Estimated by a model fitted to DFT

1. rutile TiO2 (space group P42/mnm, No. 136), interstitial Sn diffusion, q=+2: ML-estimated r²SCAN migration barrier 1.39 eV
2. zinc-blende ZnS (space group F-43m, No. 216), interstitial Ti diffusion, q=+2: estimated r²SCAN migration barrier 1.2 eV
3. tetragonal ZrO2 (space group P42/nmc, No. 137), diffusion of the Mg(Zr)-Vac(Zr) complex, q=-6: estimated r²SCAN migration barrier 2.44 eV
4. diamond-cubic Ge (space group Fd-3m, No. 227), interstitial Cl diffusion, q=-1: ML-predicted r²SCAN migration barrier 1.08 eV
5. bixbyite Sc2O3 (space group Ia-3, No. 206), interstitial Ge diffusion, q=-2: ML-predicted HSE migration barrier 1.46 eV
6. SiC (space group F-43m), Sn migration by the vacancy mechanism, 3C, on Si's site, paired with a vacancy of Si, charge +4: ML-HSE migration barrier 6.55 eV
7. rhombohedral LiTaO3 (space group R3c, No. 161), interstitial Au diffusion, q=+1: ML-predicted HSE migration barrier 0.9 eV
8. NiSi2 (space group Fm-3m), H migration by the interstitial mechanism, fluorite-type: ML-r²SCAN migration barrier 0.51 eV
9. fcc Ag (space group Fm-3m, No. 225), diffusion of the Cu(Ag)-Vac(Ag) complex: surrogate r²SCAN migration barrier 0.63 eV